Surrogate-model predictions

wurtzite GaN, I on N's site next to interstitial Li by estimated HSE06 -> energy gain upon I_N(+2) + Li_i(+1) → I_N–Li_i(+3) -0.67 eV
diamond cubic Si in Fd-3m, Se_Si-Mn_i pair by ML-HSE06 -> binding energy for all-neutral constituents 1.05 eV
zircon-type ZrSiO4, complex of Y on the Zr sublattice and one P atom in place of a host O atom at nearest-neighbour separation by surrogate HSE06 (remark: shallow levels aren't counted) -> thermodynamic charge transition level (+6/+4) from the valence band 0.03 eV
α-SnO in P4/nmm, nearest-neighbor pair of a missing O atom and Sr in place of one Sn atom by ML-predicted HSE06 (remark: shallow levels aren't counted) -> position of the +2/0 level above the VBM 0.38 eV
zinc-blende GaP, complex of carbon at a gallium site and selenium replacing a phosphorus atom by estimated HSE06 (remark: shallow levels aren't counted) -> thermodynamic +2/0 level above the valence band 0.85 eV
In0.5Ga0.5As, with In and Ga in alternate (001) planes (the real alloy is mostly random), Pd(i)^+2 by ML-r2SCAN -> migration barrier 0.54 eV
HfO2 in Pca21, Y-on-Hf substitution in the first coordination shell of a single Ag atom replacing Hf by ML-HSE06 -> binding energy associated with Ag_Hf(+1) + Y_Hf(+1) → Ag_Hf–Y_Hf(+2) 0.6 eV
InGaZnO4 in P2/m, Ca_Ga-Si_Ga complex, an ordered alloy by ML-estimated HSE06 -> binding energy of the neutral pair 3.03 eV
wurtzite AlN, Zn substituting for Al as a nearest neighbour of a single Zn atom replacing Al by ML-estimated HSE06 -> E_B (neutral) 0.17 eV
hexagonal La2O3, vacancy of O next to interstitial Mn by ML-estimated HSE06 -> binding energy for v_O(+2) + Mn_i(+2) → v_O–Mn_i(+4) -0.15 eV
alpha-Al2O3, V_O defect directly beside Lu on the Al sublattice by ML-predicted HSE06 (remark: shallow levels aren't counted) -> transition level above valence band (-1/-2) 7.74 eV
alpha-quartz SiO2, 1NN complex of the Al-on-Si substitution with one As atom in place of a host O atom by ML-estimated HSE06 -> binding energy (positive if they attract) (Al_Si(-1) + As_O(0) → Al_Si–As_O(-1)) 0.22 eV
YOF, interstitial Sn with charge 0, rhombohedral by ML-estimated r2SCAN -> migration barrier 1.58 eV
Hf0.5Zr0.5O2 in hafnia's polar orthorhombic form, with Hf and Zr in alternate (001) planes, W on Hf's site next to Zn on Hf's site by ML-HSE06 -> binding energy when E_F lies at mid-gap 1.04 eV
cubic AlAs, single Sb atom replacing Al directly beside S on the As sublattice by ML-predicted HSE06 (remark: shallow levels aren't counted) -> +3/+2 ionization level above the VBM 0.22 eV
wurtzite ZnO, Ag on Zn's site next to Sb on Zn's site by surrogate HSE06 -> binding energy (attraction positive) for Ag_Zn(-1) + Sb_Zn(+1) → Ag_Zn–Sb_Zn(0) 0.68 eV
TiN, Mo_N–V_N complex, rock-salt by surrogate r2SCAN -> hopping barrier for long-range diffusion 3.8 eV
monoclinic ZrO2 in P21/c, complex of substitutional Fe on the Zr sublattice and Si in place of one Zr atom by ML-HSE06 (remark: shallow levels aren't counted) -> ε(+3/+2) referenced to the valence band edge 0.23 eV
bulk 2H-MoS2, Zn_Mo-H_i complex by ML-HSE06 -> neutral complex dissociation energy 1.74 eV
bixbyite In2O3, interstitially diffusing N in charge state -1 by ML-predicted HSE06 -> kinetic barrier to long-range diffusion 1.93 eV
rutile SnO2, Mg_Sn substitutional defect directly beside the Mg-on-Sn substitution by ML-predicted HSE06 -> binding energy of the -1 complex 1.54 eV
β-Ga2O3, Na_Ga-O_i pair by surrogate HSE06 (remark: shallow levels aren't counted) -> +1/0 level relative to the VBM 1.08 eV
GeO2 in P42/mnm, interstitial beryllium diffusion, rutile, charge +2 by ML-predicted r2SCAN -> long-range migration barrier 0.7 eV
zinc-blende CdTe in F-43m, Ag on Cd's site next to P on Te's site by surrogate HSE06 -> binding energy with pair and constituents neutral 0.69 eV
hafnon (HfSiO4), Y_Hf substitutional defect immediately neighbouring one Be atom in an interstitial position by ML-HSE06 -> binding energy when E_F lies at the valence band's top 0.71 eV
2H-WSe2 in P63/mmc, Nb on W's site next to interstitial K by estimated HSE06 -> binding energy for E_F pinned at the valence band's top 0.39 eV
diamond, mobile interstitial Zn [0] by ML-estimated HSE06 -> energy barrier for diffusion (excluding formation) 2.64 eV
zinc-blende GaAs, Li_Ga substitutional defect and the V_As defect on neighbouring sites by estimated HSE06 -> complex binding energy, Li_Ga(-2) + v_As(+1) → Li_Ga–v_As(-1) 1.41 eV
BN in P63/mmc, +2 state of interstitial Pd atoms, hexagonal by surrogate HSE06 -> diffusion barrier 0.47 eV
4H-SiC, Zn occupying one Si site immediately neighbouring the Ti_Si substitutional defect by ML-estimated HSE06 -> binding energy in the neutral charge state 0.13 eV
fluorite CeO2, Al_Ce-N_i complex by estimated HSE06 -> binding energy (attraction positive) for Al_Ce(-1) + N_i(0) → Al_Ce–N_i(-1) 0.96 eV
rock-salt MgO, nearest-neighbour configuration of a single Ca atom replacing Mg and a single I atom replacing O by ML-predicted HSE06 -> binding energy (positive if they attract) (Ca_Mg(0) + I_O(+1) → Ca_Mg–I_O(+1)) 0.14 eV